Within ML-r2SCAN meta-GGA, Fe5MnSc6 [Cmmm] is found to have an estimated band gap Eg of 0.00 eV.